Estimates, from a fitted model

For each compound: ML-estimated enthalpy of formation [eV/atom]; ML-estimated Debye temperature [kelvins]
Ba₂OCl₂ | -2.9, 200
Sn₂BiF₇ | -2.3, 200
Fe₂Ir₃O₈ | -1.1, 390
Pm3̄m WN₀.₈₉₃O₀.₀₄₇ | -0.30, 440
Rb₄Mn₅F₁₄ | -3.0, 380
Ccce Sb₄Pt | -0.32, 220
BaNi₂B₄O₉ | -2.5, 520
Ge₆Ni₃Fe | -0.21, 350
Rb2GdKCl6 | -2.4, 180
TaO₄ | -2.0, 290
Zr₁₄N₂O₃ | -1.4, 330
PbI₄ | -0.32, 97
Y₅Pb₄ | -0.67, 200
KInW₂O₆ | -2.0, 390
La₃O₄ | -3.7, 330
Lu₂TeS₂ | -2.0, 210
ZnNiAl₄Se₈ | -0.9, 270
H₂SO₃ | -1.0, 270
Cs2RbGdBr6 | -2.2, 120
P63/mcm Lu5Sn3 | -0.75, 230
Al₂PbS₅ | -1.0, 250
K₃MgBi₃TeS₆ | -0.9, 210
CISb | 0.65, 130
Rh₃Pb₂O₂ | -0.63, 230
Imma ZrCd2 | -0.23, 240
SrIr₃I₁₄ | -0.45, 110
P4/nmm SmOF | -4.2, 390
Fe₃Te₂ | -0.14, 220
AsClO | -1.1, 190
Rb₂Cl₃ | -1.9, 140
MgRh2F8 | -2.3, 370
CsH₃O₅Se | -1.2, 190